A fitted model's guesses for real and hypothetical materials (not simulated directly)

Compound	Symmetry	Case	Theory	Remark	Result
P1 Sb1 Sr2 Zn1	Cmc21, No. 36	-	ML-r2SCAN+rVV10 and r2SCAN	-	maximum longitudinal piezoelectric voltage coefficient g33* 29 mV m/N
Cd4 Mg3 S7	P63, No. 173	-	ML-r2SCAN shifted to the HSE06 gap	-	lowest photon energy with direct absorption coefficient α_dir ≥ 10 μm⁻¹ 4.13 eV
Mn2 O6 Pd1	P-31m, No. 162	-	ML-r2SCAN and HSE06	-	sub-bandgap reflectance 0.215
Au6 Cu9 Pd20 Ta4 V6	P-3m1, No. 164	-	ML-r²SCAN	-	ωp,min 1.66 eV
Co1 Ni8 Ti2 Y7	P-1, No. 2	-	ML-r²SCAN	-	maximum local moment m_max 1.10 μB
Al2 B1 Ba1 Ru2	R-3, No. 148	-	ML-r²SCAN	-	resistivity–mean free path product along the worst axis 30.4 ×10⁻¹⁶ Ω m²
Al1 Ni5 Si1	P4/mmm, No. 123	-	ML-r²SCAN	-	DOS at the Fermi level 0.66 per eV per atom
AgRhO2	Pna21	-	ML-r2SCAN + spin-orbit coupling	-	r2SCAN gap with SOC 0.54 eV
Hf2 K1 O12 P3	R-3c, No. 167	-	ML-r2SCAN shifted to the HSE06 gap	-	optical absorption coefficient for vertical transitions at a wavelength of 589 nm 0.0 per μm
P6/mmm ThNi2(10-11) on I4/mmm Ba2SnO4(001)	-	-	ML-r2SCAN+rVV10 with HSE06 band edges	this method failed a lab check	φBp 4.08 eV
Ca1 Co5 Mn2	R3m, No. 160	-	ML-r²SCAN	-	hyperbolic window width 0.000 eV
Fe10 Si17	P-31m, No. 162	-	ML-r²SCAN	-	ΘD 677 K
Ag2 Ge1 Mg1 O4	I-4, No. 82	N(O) defect	ML-HSE	further charges may be stable	donor ionization energy (+1/0) 1.70 eV
Al2 As4 Be1 Sn1	I-42m, No. 121	-	ML-r2SCAN+rVV10	-	volume 22.4 A^3/atom
Ni3Cu3Fe2	Pmmm	-	ML-r²SCAN	-	localized surface plasmon resonance quality factor −ε1/ε2 at 633 nm 0.38
Cu3Au(111)/TiSi(110) (FeB type) stack	-	-	ML-r2SCAN+rVV10	this method failed a lab check	Young contact angle θY 50 degrees
Be1 S2 Zn1	P21, No. 4	-	ML-r²SCAN	-	specific isochoric heat capacity cv at T = 298 K 0.593 J g⁻¹ K⁻¹
Al6 Cu6 Mg1	Immm, No. 71	-	ML-r²SCAN	-	maximum local moment m_max 0.180 μB
Al2 B2 O2 Rh1	Cmmm, No. 65	-	ML-r²SCAN	-	ΘD 676 K
K3 Sb1 Te6 Y2	C2/m, No. 12	-	ML-r2SCAN+rVV10 shifted to the HSE06 gap	-	lowest photon energy with direct absorption coefficient α_dir ≥ 1 μm⁻¹ 2.60 eV
Co1 O6 Rh1 Ta1	C2/m, No. 12	-	ML-r2SCAN+U	-	saturation magnetic polarisation Js 0.171 T
Mg1 Mo1 O6 Pb1 Sr1	I-4, No. 82	-	ML-r²SCAN	-	energy change from FM to the most stable non-FM ordering -4 meV per magnetic atom
Fe4 Ge1 In1 Ir2	P-4m2, No. 115	-	ML-r²SCAN	-	interband imaginary permittivity ε″ at 0.75 eV 26.6
Os(0001)/SrO(001) (rock salt type) stack	-	-	ML-r2SCAN+rVV10	this method failed a lab check	Young contact angle θY 137 degrees
Au1 C1 K1 O3	Ibca, No. 73	-	ML-r²SCAN	-	predicted Eg (with SOC) 2.12 eV
Sr3Mg3Ga2Pd4Au6	C2/m	-	ML-r²SCAN	-	450 nm reflectance 52.7 %
B4 Bi1 Fe3 O12	R32, No. 155	-	ML-r2SCAN shifted to the HSE06 gap + spin-orbit coupling	-	c-axis refractive index at 589 nm 2.12
Na2O(111)/TlInTe2(100)	-	-	ML-r2SCAN+rVV10	-	dipole potential step across the interface -1.35 eV
CuMnSe2	Pnnm	-	ML-r²SCAN	-	saturation magnetic polarisation Js 0.548 T
K3 O4 V1	Pnma, No. 62	-	ML-r²SCAN	-	average phonon wavenumber 296 1/cm
Gd1 Ge1 Pd2	Cmcm, No. 63	-	ML-r²SCAN	-	650 nm reflectance 51.6 %
Cl1 Cu1 F6 Ir1	P42nm, No. 102	-	ML-r²SCAN	-	spin polarization P of the electric current -100 %